Estimated by a model fitted to DFT

1. Si2N2O (Cmc21), Re atom at an interstitial site in charge state 0, orthorhombic: estimated HSE06 kinetic barrier to long-range diffusion 1.02 eV
2. silicon, Cd_Si substitution paired with Sb replacing a Si atom: ML-HSE06 equilibrium binding energy at mid-gap 0.87 eV
3. monoclinic HfO2 (P21/c), K on Hf's site next to a vacancy of O: ML-HSE06 defect-pair binding energy for K_Hf(-3) + v_O(+1) → K_Hf–v_O(-2) 2.03 eV
4. MgO (Fm-3m), single B atom replacing Mg in the first coordination shell of Ca on the Mg sublattice: estimated HSE06 complex binding energy with E_F at the valence band's top 0.51 eV
5. bixbyite In2O3, Br replacing an O atom paired with a H_i interstitial: estimated HSE06 charge-conserving binding energy for Br_O(+1) + H_i(+1) → Br_O–H_i(+2) -0.29 eV
6. zinc-blende GaAs (F-43m), Ba on Ga's site next to interstitial Cr: ML-predicted HSE06 association energy for Ba_Ga(0) + Cr_i(+1) → Ba_Ga–Cr_i(+1) 0.82 eV
7. wurtzite AlN, complex of As on the N site and Cl substituting for N: surrogate HSE06 (remark: shallow levels aren't counted) ε(+2/0) above the valence band maximum 4.66 eV
8. diamond-cubic Ge, B on the Ge sublattice next to the C interstitial: ML-predicted HSE06 (remark: shallow levels aren't counted) transition level above valence band (0/-1) 0.52 eV
9. alpha-quartz SiO2 (P3221), single Se atom replacing O as a nearest neighbour of N substituting for O: ML-HSE06 binding energy in the neutral charge state 0.36 eV
10. tetragonal SrTiO3, complex of a single Sc atom replacing Sr and Zn occupying one Sr site at nearest-neighbour separation: ML-estimated HSE06 energy gain upon Sc_Sr(+1) + Zn_Sr(-2) → Sc_Sr–Zn_Sr(-1) 0.07 eV
11. Hf0.5Zr0.5O2 in hafnia's polar orthorhombic form, with Hf and Zr in alternate (001) planes, complex of Li on the Zr site and a vacant Hf site: estimated HSE06 binding energy (positive if they attract) (Li_Zr(-3) + v_Hf(-4) → Li_Zr–v_Hf(-7)) -1.28 eV
12. zinc-blende ZnS, In on Zn's site next to interstitial N: ML-estimated HSE06 (remark: shallow levels aren't counted) +2/+1 charge-state transition energy above the VBM 0.24 eV
13. wurtzite GaN, empty N lattice site in the first coordination shell of one Cr atom in an interstitial position: ML-HSE06 equilibrium binding energy at the conduction band's bottom 2.49 eV
14. beta-Ga2O3 (C2/m), Sr on Ga's site next to interstitial N: ML-HSE06 binding energy (positive if they attract) (between neutral defects) 2.16 eV
15. diamond (C), Si on C's site next to Sn on C's site: surrogate HSE06 binding energy (Fermi level at the conduction band's bottom) -3.18 eV
16. 4H-SiC, nearest-neighbor pair of interstitial nitrogen and substitutional silver on the silicon sublattice: estimated HSE06 (remark: shallow levels aren't counted) (+1/0) level measured from the valence band maximum 0.51 eV
17. α-Al2O3, Ti on the Al sublattice in the first coordination shell of the Li-on-Al substitution: ML-estimated HSE06 binding energy of the -3 complex -0.91 eV
18. TiO2, Co_int in the +1 charge state, rutile: ML-estimated r2SCAN kinetic barrier to long-range diffusion 0.94 eV
19. bixbyite Y2O3, extra, interstitial N atom beside an Ag atom occupying an Y site: ML-predicted HSE06 binding energy in the neutral charge state 3.33 eV
20. SiGe, ordered as zinc blende (the real alloy is random), substitutional Sb on the Si site immediately neighbouring one Cr atom in an interstitial position: estimated HSE06 energy lowering upon pairing, Sb_Si(+1) + Cr_i(0) → Sb_Si–Cr_i(+1) 0.15 eV
21. GeO2 (P42/mnm), beryllium migration by the interstitial mechanism, rutile, charge +2: surrogate r2SCAN kinetic barrier to long-range diffusion 0.63 eV
22. WSe2 (P63/mmc), +2 state of the interstitial Ta atom, bulk 2H: estimated r2SCAN rate-limiting migration barrier 1.63 eV
23. InGaAs2 (P-4m2), interstitially diffusing Ru, q = 0, ordered zinc-blende: ML-predicted r2SCAN migration barrier 0.71 eV
24. hexagonal La2O3 (P-3m1), Y atom occupying a La site beside substitutional S on the O sublattice: ML-predicted HSE06 binding energy of the complex formed via S_O(+2) + Y_La(0) → S_O–Y_La(+2) 0.42 eV
25. BN (F-43m), Ge migration by the interstitial mechanism, zinc-blende, charge +4: estimated r2SCAN rate-limiting migration barrier 3.62 eV
26. β-Si3N4, Al occupying one Si site as a nearest neighbour of S at a site normally held by N: estimated HSE06 defect-pair binding energy for Al_Si(-1) + S_N(+1) → Al_Si–S_N(0) 0.86 eV
27. ZnO, Sr on Zn moving with a neighbouring V_Zn, q = -2, wurtzite: estimated r2SCAN migration energy 1.42 eV
28. monoclinic ZrO2, H_i-N_i complex: ML-HSE06 binding energy (attraction positive) for H_i(+1) + N_i(-2) → H_i–N_i(-1) 1.16 eV
29. HfSiO4 (I41/amd), Te migration by the vacancy mechanism, zircon-type, on O's site, paired with a vacancy of O, charge 0: surrogate r2SCAN long-range migration barrier 4.2 eV
30. zinc-blende CdTe, 1NN complex of As at a site normally held by Te with the Li_i defect: estimated HSE06 neutral complex dissociation energy 1.85 eV
31. zinc-blende InP (F-43m), nearest-neighbor pair of S on the P site and a B_In substitution: ML-estimated HSE06 binding energy when E_F lies at the conduction band's bottom -0.06 eV